Surrogate-model predictions

Compound & Method & Remark & Work of separation [J/m²] \\
\hline
Fd-3m SrPd2(100) on I41/a SrWO4(001) & ML-r2SCAN+rVV10 & this method failed a lab check: work of separation & 1 \\
I4/mmm NbGa3(001) on Im-3m W(111) & ML-r2SCAN+rVV10 & - & 4.3 \\
hexagonal ruthenium(10-10)/tetragonal thulium oxyiodide (001) interface & ML-r2SCAN+rVV10 & this method failed a lab check: work of separation & 0.8 \\
Pm-3m TbZn(110) on Pm-3m CsAu(100) & ML-r2SCAN+rVV10 & this method failed a lab check: work of separation & 1.1 \\
cubic diiridium phosphide (100)/cubic PrMg(111) interface & ML-r2SCAN+rVV10 & - & 4.3 \\
cubic copper(I) iodide (110)/cubic rubidium oxide (111) interface & ML-r2SCAN+rVV10 & - & 0.3 \\
Pm-3m CoGa(110) on R-3m KPrTe2(10-14) & ML-r2SCAN+rVV10 & this method failed a lab check: work of separation & 0.9 \\
tetragonal lead chlorofluoride (001)/tetragonal BaZrN₂(001) interface & ML-r2SCAN+rVV10 & - & 0.6 \\
tetragonal diplatinum silicide (101)/cubic VIr₃(111) interface & ML-r2SCAN+rVV10 & - & 3.4 \\
tetragonal lanthanum fluorosulfide (001)/cubic lead sulfide (100) interface & ML-r2SCAN+rVV10 & - & 1.1 \\
I4/mcm Zr2Si(001) on P42/mnm IrO2(100) & ML-r2SCAN+rVV10 & - & 6.4 \\
tetragonal CuAu(001)/monoclinic molybdenum dioxide (100) interface & ML-r2SCAN+rVV10 & - & 1.9 \\
cubic Co₂FeGa(100)/hexagonal praseodymium bromide (10-11) interface & ML-r2SCAN+rVV10 & this method failed a lab check: work of separation & 0.8 \\
P6322 Ni3N(11-21) on Fm-3m PaAs(100) & ML-r2SCAN+rVV10 & - & 3 \\
tetragonal TiGa₃(101)/trigonal praseodymium oxysulfide (0001) interface & ML-r2SCAN+rVV10 & this method failed a lab check: work of separation & 1.3 \\
P63/mmc Mg(0001) on P4/mmm K2PdCl4(100) & ML-r2SCAN+rVV10 & this method failed a lab check: work of separation & 0.5 \\